Estimates, from a fitted model

material=K0.98Rb0.02Cl (No. 225), property=ML-estimated thermal conductivity κ, value=7.2 W/(m K)
material=CuSb0.08Bi0.92S2, property=ML-estimated bandgap, value=1.02 electronvolts
material=LuMn0.9Ga0.1Ge, property=ML-estimated Debye temperature, value=306 K
material=IrCl2O, property=ML-estimated thermal conductivity κ, value=2.8 W/(m K)
material=CaV1.8Cr0.2O4, property=ML-estimated volume per atom, value=10.65 Å³
material=EuFe2, property=ML-estimated Debye temperature, value=242 K
material=FeF5, property=ML-estimated energy of formation, value=-1.66 eV/atom
material=RbSn4S0.4Te0.6O3F9, property=ML-estimated volume per atom, value=17.38 Å³